At the ML-r²SCAN+rVV10 level, LaIn7N8 (P3m1) shows a bulk modulus of 137 GPa.

According to ML-r²SCAN with HSE06 band edges, a Zr3Au/AlN(10-10) stack (remark: this method failed a lab check) has an electron Schottky barrier of 2.43 eV.